- a-SiO$_2$-Al$_2$O$_3$-TiO$_2$ (25.9 mol% TiO$_2$ and 23.5 mol% Al$_2$O$_3$, balance SiO$_2$): an ML model of a learned potential density 2.68 g/cm³
- Im-3m Mo(110) on Fm-3m SrF2(110), fit 2: ML-r2SCAN+rVV10 with HSE06 band edges (remark: this method failed a lab check) electron barrier 2.69 eV
- monoclinic LiTi$_2$In$_8$ (Cm): ML-DFT (r2SCAN) bulk modulus 60 GPa
- Bi2AuTe3 (P-3m1), neutral Te vacancy, Te-rich: ML-r2SCAN+rVV10 formation energy 1.00 eV
- Ba2CoNbO6 (C2), (110) surface, from the bulk band edges: ML-hybrid DFT (HSE06) ionization energy 6.02 eV
- Cu2CdGeSeS3 (Cm): ML-r2SCAN+rVV10 shear modulus 28.0 GPa
- tetragonal SrPdCuP$_2$ (I$\bar{4}$m2), Sr_Cu + Cu_Sr antisite pair, charge: 0: ML-DFT (r2SCAN) energy to exchange two nearby atoms 4.14 eV
- Al$_x$Ga$_{1-x}$As (x = 0.1875)–In$_x$Al$_{1-x}$As (x = 0.3125) heterointerface grown on GaAs(110): ML-HSE06 + spin-orbit coupling (remark: this method failed a lab check) hole barrier from the first layer into the second 0.10 eV
- K3Li4Lu7SnO16 (R3m), (11-23) surface: ML-DFT (r2SCAN) surface energy 0.98 J/m2
- 1L-MoSi$_2$N$_4$ on a Pt(111) electrode: ML-r2SCAN+rVV10 unrelaxed work of separation 0.55 J/m²
- tetragonal Ag$_2$CuSbSe$_4$ (I$\bar{4}$2m), (102) surface plane: ML-r2SCAN+rVV10 work function 5.52 eV
- monoclinic Sc$_{19}$Ta$_{19}$Si$_4$N$_{38}$ (P2$_1$/m): ML-DFT (PBEsol) shear modulus 179 GPa